Estimates, from a fitted model

# ML-estimated highest optical phonon frequency [cm⁻¹]; ML-estimated enthalpy of formation from the elements [eV/atom]; ML-estimated thermal conductivity k [W/(cm K)]
Ta2Ni4O9 = 809, -2.11, 0.049
Nb₂Cr₃O₁₄ = 1016, -2.04, 0.038
Li₀.₀₂Na₁.₉₈HgO₂ = 636, -1.22, 0.032
BaSi(PSe₄)₂ = 525, -0.68, 0.0080
Mg₃Se₄ = 312, -1.20, 0.014
Er₃PbAu = 169, -0.74, 0.08
Ta₃BiN₂ = 641, -0.75, 0.13
CsSr₀.₃₄Ba₀.₆₆F₃ = 345, -3.65, 0.010
Co0.2Mn0.8F2 = 503, -2.83, 0.033
CaTb₂CuO₅ = 683, -3.08, 0.025
K₂Ca₇B₆O₁₇ = 1337, -3.06, 0.024
ErB2N2 = 1447, -1.27, 0.28
Mg₂FeF₆ = 551, -3.39, 0.041
EuZn₃GeP₄ = 370, -0.60, 0.027
GaCrO₃ = 713, -2.31, 0.068
Zr₃SiP₄S₁₈ = 705, -0.88, 0.017
Cd₃SO₆ (#148) = 1088, -1.53, 0.028
Rh₅N = 516, 0.11, 0.21
Ga₃AsP₂ = 370, -0.48, 0.26
CrSe₀.₀₁S₀.₉₉Br = 372, -0.97, 0.046
CsMgF3 = 460, -3.56, 0.023
Mn3Tl2F12 = 617, -2.50, 0.012
Rb₇Sn₂W₃Cl₂₃ = 350, -1.58, 0.0068
Cs₂YbBr₄ = 152, -2.16, 0.0063
MnTeO4 = 785, -1.54, 0.062
ScY₃Sb₂ = 218, -1.05, 0.10
TaSAl3 = 435, -0.53, 0.067
Tl₄BaI₆ = 94.4, -0.98, 0.0027
AgPO4 = 1125, -1.38, 0.066
Cd₀.₀₅Zn₂.₉₅As₂ = 254, -0.25, 0.024
La₀.₇₅Y₀.₂₅AsO₄ = 855, -2.70, 0.038
CsNaF3 (I4/mcm) = 405, -2.50, 0.011